Q: What does ML-r²SCAN give for a (10-14)-oriented surface of cesium aluminate [R-3m]?
A: The ionization potential (IP) is 3.34 eV.

Q: What does ML-r2SCAN+rVV10 give for a (02-21)-oriented surface of Ga2Al2Ge3SiSe4 [R3m]?
A: The ionization potential (IP) is 5.22 eV.

Task: estimate the ML-r²SCAN result for a (10-14)-oriented surface of lead metaniobate [R-3m].
Answer: ionization potential (IP) 6.84 eV

Task: estimate the ML-r2SCAN+rVV10 result for a (11-1)-oriented surface of TlSnS4 [P21/c].
Answer: ionization potential (IP) 5.25 eV

Q: What does ML-r2SCAN+rVV10 give for a (101)-oriented surface of Be2GeS4 [I-42m]?
A: The ionization potential (IP) is 6.68 eV.

Task: estimate the ML-r2SCAN+D4 result for a (010)-oriented surface of HfGeSe4 [Cmc21].
Answer: ionization potential (IP) 5.31 eV

Task: estimate the ML-r²SCAN result for a (110)-oriented surface of silicon tetraboride [Cmc21].
Answer: ionization potential (IP) 5.19 eV

Task: estimate the ML-r²SCAN result for the (111) surface of LiSbO2 [C2/c].
Answer: ionization potential (IP) 5.07 eV

Q: What does ML-r²SCAN give for a (100)-oriented surface of KBeHCl2 [Pnma]?
A: The ionization potential (IP) is 6.55 eV.

Task: estimate the ML-r²SCAN result for the (010) surface of Lu2W3O12 [C2/c].
Answer: ionization potential (IP) 8.39 eV

Task: estimate the ML-r2SCAN+U result for the (011) surface of BaV8O21 [P-1].
Answer: ionization potential (IP) 8.16 eV

Q: What does ML-r²SCAN give for the (110) surface of SrMo2O7 [Cmc21]?
A: The ionization potential (IP) is 7.33 eV.